KDySe2 in R-3m was studied in ML-r²SCANh, where its volume equals 28.9 Å³ per atom.